# Values estimated by a neural network for known or invented materials (not first-principles results)

ML-DFT (r2SCAN) gives amorphous SiO2/HfO2 with an oxide layer of Tm (remark: a learned potential made the glass; this method failed a lab check; the HfO2 is largely crystalline) a threshold voltage shift of -0.24 V.
ML-DFT (r2SCAN) gives a stack with a mixed oxide of radium (75%) and scandium (25%) between amorphous SiO2 and amorphous HfO2 (remark: a learned potential made the glass; this method failed a lab check; the HfO2 is largely crystalline) a threshold voltage shift of -0.92 V.
ML-DFT (r2SCAN) predicts that a stack with a mixed oxide of aluminum (75%) and titanium (25%) between amorphous SiO2 and amorphous HfO2 (remark: a learned potential made the glass; this method failed a lab check; the HfO2 is largely crystalline) has a threshold voltage shift of 0.17 V.
ML-DFT (r2SCAN) predicts that amorphous SiO2/HfO2 with an oxide layer of 50% Sr and 50% P, at 3.6×10¹⁴ cations/cm² (remark: a learned potential made the glass; this method failed a lab check; the HfO2 is largely crystalline) has a threshold voltage shift of -0.68 V.
ML-DFT (r2SCAN) gives a stack with a mixed oxide of cerium (50%) and lutetium (50%) between amorphous SiO2 and amorphous HfO2 (remark: a learned potential made the glass; this method failed a lab check; the HfO2 is largely crystalline) a threshold voltage shift of -0.37 V.
ML-DFT (r2SCAN) gives amorphous SiO2/HfO2 with an oxide layer of 75% Dy and 25% Sr (remark: a learned potential made the glass; this method failed a lab check; the HfO2 is largely crystalline) a threshold voltage shift of -0.62 V.
ML-DFT (r2SCAN) predicts that a stack with a mixed oxide of neodymium (75%) and tantalum (25%) between amorphous SiO2 and amorphous HfO2 (remark: a learned potential made the glass; this method failed a lab check; the HfO2 is largely crystalline) has a threshold voltage shift of -0.43 V.
ML-DFT (r2SCAN) gives a-SiO2/TiO_x/a-HfO2 (remark: a learned potential made the glass; this method failed a lab check; the HfO2 is largely crystalline) a threshold voltage shift of -0.09 V.
ML-DFT (r2SCAN) predicts that a stack with a mixed oxide of aluminum (75%) and tellurium (25%) between amorphous SiO2 and amorphous HfO2 (remark: a learned potential made the glass; this method failed a lab check; the HfO2 is largely crystalline) has a threshold voltage shift of -0.07 V.
ML-DFT (r2SCAN) gives a stack with a mixed oxide of barium (50%) and thallium (50%) between amorphous SiO2 and amorphous HfO2 (remark: a learned potential made the glass; this method failed a lab check; the HfO2 is largely crystalline) a threshold voltage shift of -1.28 V.
ML-DFT (r2SCAN) gives a stack with a mixed oxide of lanthanum (50%) and lutetium (50%) between amorphous SiO2 and amorphous HfO2 (remark: a learned potential made the glass; this method failed a lab check; the HfO2 is largely crystalline) a threshold voltage shift of -0.45 V.
ML-DFT (r2SCAN) predicts that a stack with a mixed oxide of carbon (75%) and lithium (25%) between amorphous SiO2 and amorphous HfO2 (remark: a learned potential made the glass; this method failed a lab check; the HfO2 is largely crystalline) has a threshold voltage shift of -0.94 V.
ML-DFT (r2SCAN) predicts that a stack with a mixed oxide of titanium (50%) and yttrium (50%) between amorphous SiO2 and amorphous HfO2 (remark: a learned potential made the glass; this method failed a lab check; the HfO2 is largely crystalline) has a threshold voltage shift of -0.18 V.
ML-DFT (r2SCAN) gives an amorphous SiO2–HfO2 dielectric stack whose germanium oxide interlayer contains 3.6×10¹⁴ cations per square centimetre (remark: a learned potential made the glass; this method failed a lab check; the HfO2 is largely crystalline) a threshold voltage shift of -0.06 V.
ML-DFT (r2SCAN) gives a stack with a mixed oxide of lanthanum (50%) and vanadium (50%) between amorphous SiO2 and amorphous HfO2 (remark: a learned potential made the glass; this method failed a lab check; the HfO2 is largely crystalline) a threshold voltage shift of -0.39 V.
ML-DFT (r2SCAN) predicts that amorphous SiO2/HfO2 with an oxide layer of 75% Ta and 25% Mo (remark: a learned potential made the glass; this method failed a lab check; the HfO2 is largely crystalline) has a threshold voltage shift of -0.29 V.